Estimates for ideal, clean interfaces

According to estimated r2SCAN+rVV10, Pd₂Si (112̄1) covered by Ni₂B (110) has an interfacial work of separation of 3.8 J m-2.
At the estimated r2SCAN+rVV10 level, Ca₄As₂O (101) covered by ZrGe (001) (remark: this method failed a lab check: work of separation) shows an interfacial work of separation of 1.3 J m-2.
According to estimated r2SCAN+rVV10, CaO (100) covered by Nb₂₁S₈ (100) (remark: this method failed a lab check: work of separation) has an interfacial work of separation of 1.4 J m-2.
According to estimated r2SCAN+rVV10, HfSiO₄ (100) covered by CdGeAs₂ (101) has an interfacial work of separation of 0.5 J m-2.
At the estimated r2SCAN+rVV10 level, KErS₂ (0001) covered by SrNiF₆ (112̄0) shows an interfacial work of separation of 0.8 J m-2.
At the estimated r2SCAN+rVV10 level, I41/amd YSi2(101) on R-3c CaCO3(10-14) (remark: this method failed a lab check: work of separation) shows an interfacial work of separation of 0.8 J m-2.
According to estimated r2SCAN+rVV10, WSe₂ (0001) covered by cubic GeTe (100) has an interfacial work of separation of 0.3 J m-2.
At the estimated r2SCAN+rVV10 level, ScAl₃N₄ (010) [wurtzite (11-20)] covered by PtSi (011) (remark: this method failed a lab check: work of separation) shows an interfacial work of separation of 2.3 J m-2.
At the estimated r2SCAN+rVV10 level, PdSb₂ (100) covered by NdHg (111) shows an interfacial work of separation of 2 J m-2.
According to estimated r2SCAN+rVV10, P213 PdGa(100) on Pm-3m ScPt3(100) has an interfacial work of separation of 3.3 J m-2.
According to estimated r2SCAN+rVV10, CsAu (110) covered by β-Co (111) (remark: this method failed a lab check: work of separation) has an interfacial work of separation of 1.2 J m-2.
At the estimated r2SCAN+rVV10 level, Hf₂Si (101) covered by Pt₂Te₃ (0001) shows an interfacial work of separation of 1.5 J m-2.
At the estimated r2SCAN+rVV10 level, P6/mmm YCu5(0001) on R-3m Y2C(0001) shows an interfacial work of separation of 2.9 J m-2.
At the estimated r2SCAN+rVV10 level, P4132 Ta3Al2C(110) on R32 Ni3S2(01-12) shows an interfacial work of separation of 4.4 J m-2.
At the estimated r2SCAN+rVV10 level, rhombohedral GeTe (112̄0) covered by AlF₃ (112̄0) shows an interfacial work of separation of 0.3 J m-2.
According to estimated r2SCAN+rVV10, Rh (111) covered by Nb₃Se₄ (112̄0) has an interfacial work of separation of 2 J m-2.
According to estimated r2SCAN+rVV10, CaIn₂P₂ (0001) covered by La₂O₂S (0001) has an interfacial work of separation of 0.8 J m-2.
At the estimated r2SCAN+rVV10 level, ZrSiS (001) covered by YIr₂ (100) shows an interfacial work of separation of 1.9 J m-2.
At the estimated r2SCAN+rVV10 level, the interface between Pt (001) and B-ended CuAl2-type Mo₂B (001) (remark: this method has passed no lab check, and failed one on pairs that react) shows an interfacial work of separation of 5 J m-2.
At the estimated r2SCAN+rVV10 level, P21/c Pt5Se4(001) on Fm-3m CaF2(110) (remark: this method failed a lab check: work of separation) shows an interfacial work of separation of 0.4 J m-2.
According to estimated r2SCAN+rVV10, orthorhombic SrZrO₃ (010) covered by SrHfO₃ (010) has an interfacial work of separation of 3 J m-2.
According to estimated r2SCAN+rVV10, the interface between CuAu (101) and TaN-ended TaN (101̄1) (tungsten carbide type) (remark: this method has passed no lab check, and failed one on pairs that react) has an interfacial work of separation of 2.4 J m-2.
According to estimated r2SCAN+rVV10, Mg₂SiO₄ (100) covered by BaAg₂ (011) (remark: this method failed a lab check: work of separation) has an interfacial work of separation of 1.4 J m-2.
According to estimated r2SCAN+rVV10, CaNb₂O₆ (010) covered by body-centered cubic W (110) (remark: this method failed a lab check: work of separation) has an interfacial work of separation of 1.9 J m-2.
At the estimated r2SCAN+rVV10 level, Li₂PdO₂ (001) covered by NdPt₂ (100) (remark: this method failed a lab check: work of separation) shows an interfacial work of separation of 1.6 J m-2.
At the estimated r2SCAN+rVV10 level, Sc₃InN (111) covered by HfTe₂ (0001) shows an interfacial work of separation of 1.1 J m-2.
According to estimated r2SCAN+rVV10, P6222 TaGe2(10-11) on Pnma PbBr2(001) (remark: this method failed a lab check: work of separation) has an interfacial work of separation of 0.7 J m-2.
At the estimated r2SCAN+rVV10 level, Pm-3m AuZn(110) on Cmcm V2B3(010) shows an interfacial work of separation of 3.3 J m-2.
At the estimated r2SCAN+rVV10 level, KZnF₃ (110) covered by Ni₃S₂ (011̄2) (remark: this method failed a lab check: work of separation) shows an interfacial work of separation of 0.8 J m-2.
According to estimated r2SCAN+rVV10, P42/mnm MoO2(101) on Fm-3m ThO2(110) (remark: this method failed a lab check: work of separation) has an interfacial work of separation of 1.3 J m-2.
According to estimated r2SCAN+rVV10, CuS (0001) covered by FeNi (101) has an interfacial work of separation of 2.7 J m-2.
According to estimated r2SCAN+rVV10, Pm-3m NbIr3(110) on P63/mmc Mg(10-10) has an interfacial work of separation of 4 J m-2.